Output of a DFT surrogate for known or invented materials.

ML-r2SCAN+rVV10 gives amorphous Si51Al38La11 oxynitride with 37% N (remark: a learned potential made the glass) a formation energy of -2.40 eV/atom.
ML-r2SCAN+U predicts that BiCrSbO6 (#102) (at 300 K) has an isotopically pure lattice thermal conductivity of 8.7 W/(m K).
ML-HSE06 predicts that CsAgCr2O7 (#62) has an estimated band gap of 2.89 eV.
ML-r2SCAN predicts that BaZnAg2S2F2 (P4mm) has a shear modulus of 23.8 GPa.
ML-HSE06 gives CoAlO3 (#156) an estimated band gap of 3.96 eV.
ML-r2SCAN gives Ti3W2CoCu3 (#164) an estimated band gap of 0.00 eV.
ML-r2SCAN gives BaRhAl9 (#194) a plasma frequency of 3.80 eV.
ML-r2SCAN and HSE06 predicts that Be3Al6CuSb2O16 (P-1) has a static dielectric constant of 11.5.
ML-r2SCAN with HSE06's shift gives amorphous Sn61Si39 oxide (remark: a learned potential made the glass; this method failed a lab check) an estimated Tauc gap of 3.16 eV.
ML-r2SCAN+rVV10 with HSE06 band edges predicts that rhombohedral CuRhO2(10-11) covered by orthorhombic Ta3N5(110) has a valence offset (film less substrate) of -0.31 eV.
ML-r2SCAN predicts that the (100) surface of MgRe8Hg7Se16S5 (P1) has an ionization energy of 5.30 eV.
an ML model of the study of a defect (r2SCAN, against HSE06's band edges, with one trapped carrier's self-interaction removed) gives a Li_i center in SrCa2O3 (#164) (remark: further charges may be stable) a defect's formation energy in mid-gap, under the growth that favours it of 0.16 eV.